Approximate values from a learned model for real and hypothetical materials (not simulated directly)

We ran ML-r2SCAN+rVV10 with HSE06 band edges on an I4/mmm ZrAl3 (101)/P3_221 CaIr2P2 (0001) stack (remark: this method failed a lab check) and found that its electron barrier is 0.4 eV.